Estimates, from a fitted model

For each compound: ML-estimated maximum zone-centre phonon frequency [meV]; ML-estimated bulk modulus B [GPa]; ML-estimated formation enthalpy [eV/atom]
Nb3CrI18 | 31, 12.3, -0.49
KCu2IO6 (P21/c, no. 14) | 97, 47.6, -0.90
CaNiF4 | 63, 87, -3.20
Na2GaCo3Br8 | 39, 17.7, -1.03